# ML estimates for known or invented materials (not calculations)

rhombohedral HgIn(01$\bar{1}$2) on a cubic SrS(100) substrate was studied in ML-r2SCAN+rVV10 (remark: this method failed a lab check), where its work of separation equals 0.56 J/m².